Machine-learning estimates, not calculations

Task: estimate the estimated HSE06 result for Pd on Si's site next to interstitial Li in silicon (remark: shallow levels aren't counted).
Answer: 0/-1 thermodynamic level (from VBM) 0.92 eV

Q: What does ML-estimated HSE06 give for Fe at a site normally held by Al directly beside B on the Al sublattice in wurtzite AlN (remark: shallow levels aren't counted)?
A: The energy of the +1/0 transition above the valence band top is 0.71 eV.